Machine-learning estimates for real and hypothetical materials (not simulated directly):

With ML-HSE, we obtain for Ag$_{2}$V$_{2}$Mn$_{2}$Rb$_{4}$O$_{9}$ (P$\bar{1}$, No. 2) an electronic permittivity of 3.40.

With ML-r2SCAN+U, we obtain for SrMn2O2(PO4)2 (Fddd) an electron effective mass of 1.16 electron masses.

Calculations on a (111)-oriented AcO$_{2}$H surface (P2$_{1}$/m, No. 11) with ML-r²SCAN yield a surface energy of 0.55 J/m².

Calculations on the point defect Fe$_\text{S}$ in InS$_{3}$ (P2$_{1}$/c, No. 14) with ML-r2SCAN+rVV10 with HSE06 band edges (remark: further charges may be stable) yield a transition level above valence band (+1/0) of 0.79 eV.

Calculations on the (001) surface of FeCa4O5 (C2/m) with an ML model of the study of adsorption in HSE06 (starting from r2SCAN's structures) yield an adsorption energy of F by HSE06 of -1.11 eV.

With ML-r²SCAN, we obtain for a (21$\bar{2}$)-oriented Au$_{3}$LaSb$_{2}$ surface (P$\bar{1}$, No. 2) a work function of 4.22 eV.

With ML-r2SCAN+rVV10 with HSE06 band edges, we obtain for orthorhombic ZrO$_{2}$ (100) covered by rhombohedral Ni$_{3}$Se$_{2}$ (10$\bar{1}$1) (remark: this method failed a lab check) an electron barrier of 1.61 eV.

With ML-HSE06+SOC, we obtain for Si0.375Ge0.625/Si0.71875Ge0.28125 on GaAs(110) (remark: this method failed a lab check) an electron barrier from the first layer into the second of -0.21 eV.

With ML-r2SCAN with HSE06 band edges, we obtain for a RuZn$_{3}$/InAs (001) Schottky junction (remark: this method failed a lab check) an electron barrier of -0.45 eV.

Calculations on Na$_{2}$Si$_{5}$Pb$_{3}$Br$_{5}$ (Cc, No. 9) with ML-r2SCAN, over all directions yield an electron effective mass of 0.78 electron masses.

Calculations on orthorhombic CuSbS$_{2}$ (001) with a cubic KBr (100) overlayer with ML-r2SCAN+rVV10 with HSE06 band edges yield a valence offset (film less substrate) of -1.46 eV.

Calculations on glassy Y$_{25}$Sb$_{20}$Te$_{30}$Se$_{25}$ (at.%) with ML-r²SCAN (remark: a learned potential made the glass) yield a static dielectric constant of 27.7.